W host with S solute at T = 550 K; ML-r2SCAN; ΔG_seg (bulk → GB): -2.93 eV
Mn-doped hcp-Co at 550 K; ML-r2SCAN; ΔG_seg (bulk → GB): -0.22 eV
Ge-doped hcp-Co at 400 K; ML-r2SCAN; ΔG_seg (bulk → GB): -0.30 eV
Cu host with Mg solute at T = 600 K; ML-r2SCAN; ΔG_seg (bulk → GB): -0.46 eV
H in Rh at 450 K; ML-r2SCAN; ΔG_seg (bulk → GB): -0.40 eV
Rh host with Bi solute at T = 550 K; ML-r2SCAN; ΔG_seg (bulk → GB): -0.94 eV
Ni host with Se solute at T = 850 K; ML-r2SCAN; ΔG_seg (bulk → GB): -0.88 eV
Ag host with Na solute at T = 550 K; ML-r2SCAN; ΔG_seg (bulk → GB): -0.26 eV
Cu host with Au solute at T = 800 K; ML-r2SCAN; ΔG_seg (bulk → GB): -0.32 eV
Ti in Cu at 750 K; ML-r2SCAN; ΔG_seg (bulk → GB): -0.43 eV
Te-doped hcp-Co at 900 K; ML-r2SCAN; ΔG_seg (bulk → GB): -0.75 eV
Ni host with Mo solute at T = 600 K; ML-r2SCAN; ΔG_seg (bulk → GB): -0.28 eV
Pd host with As solute at T = 400 K; ML-r2SCAN; ΔG_seg (bulk → GB): -0.71 eV
Al host with Tc solute at T = 750 K; ML-r2SCAN; ΔG_seg (bulk → GB): -0.27 eV
Ir host with Tl solute at T = 850 K; ML-r2SCAN; ΔG_seg (bulk → GB): -1.11 eV
Pt host with C solute at T = 550 K; ML-r2SCAN; ΔG_seg (bulk → GB): -0.36 eV